Learned estimates of DFT results for known or invented materials (not first-principles results)

Compound & Functional & Remark & Formation energy [eV/atom] \\
\hline
amorphous Ge-Si-Zr-O-N (cation ratio Ge:Si:Zr = 60:29:11, N/(N+O) = 0.5) & ML-r2SCAN+rVV10 & a learned potential made the glass & -1.44 \\
amorphous AlTiBiO$_{x}$ (Al:Ti:Bi = 47:45:8) & ML-r2SCAN+rVV10 & a learned potential made the glass & -3.13 \\
amorphous tantalum phosphorus oxide (P/(Ta+P) = 0.43) & ML-r2SCAN+rVV10 & a learned potential made the glass & -2.73 \\
amorphous Co–Ni–Zr–B (29 at.% Co, 16 at.% Ni, 11 at.% Zr and 44 at.% B) & ML-DFT (r2SCAN) & a learned potential made the glass & -0.23 \\